Values estimated by a neural network for known or invented materials

## ordered Cs0.5Rb1.5S5(010) slab in P2_1/c, No. 14
ML-r²SCAN results
ionization potential: 4.29 eV

## Mn6Sc2Se9(11-24) slab in P-31m, No. 162
ML-r²SCAN results
ionization potential: 5.15 eV

## GaZrF7(11-2) slab in P2_1/c, No. 14
ML-r²SCAN results
ionization potential: 9.91 eV

## Rb2HgIrBr6(111) slab in Fm-3m, No. 225
ML-r²SCAN results
ionization potential: 5.46 eV

## ordered Cd0.25Zn0.75S(11-20) slab in R3m, No. 160
ML-r²SCAN results
ionization potential: 6.24 eV

## ordered Rb0.5Na0.5TlCl4(101) slab in I-4, No. 82
ML-r²SCAN results
ionization potential: 7.75 eV

## AgAlTe2(110) slab in I-42d, No. 122
ML-r²SCAN+rVV10 results
ionization potential: 5.58 eV

## Rb3Sc2CrTe6(31-1) slab in C2/m, No. 12
ML-r²SCAN+rVV10 results
ionization potential: 4.21 eV

## Li2Ba3S2F4(105) slab in I4/mmm, No. 139
ML-r²SCAN results
ionization potential: 3.93 eV

## ordered Hg0.75Mg0.25Se(100) slab in P-43m, No. 215
ML-r²SCAN+rVV10 results
ionization potential: 5.79 eV

## CsGaO2(120) slab in Pna2_1, No. 33
ML-r²SCAN results
ionization potential: 3.58 eV

## TlGeBr2Cl(100) slab in Cm, No. 8
ML-r²SCAN+rVV10 results
ionization potential: 5.42 eV

## Ca5In4Te4S7(031) slab in Imm2, No. 44
ML-r²SCAN results
ionization potential: 5.54 eV

## HfNiTeW3O14(10-1) slab in Cc, No. 9
ML-r²SCAN+U results
ionization potential: 7.57 eV

## TlNdTe2(0001) slab in R-3m, No. 166
ML-r²SCAN+rVV10 results
remark: 4f levels left out
ionization potential: 4.01 eV

## Ca4B6O13(310) slab in I-43m, No. 217
ML-r²SCAN+rVV10 results
ionization potential: 5.55 eV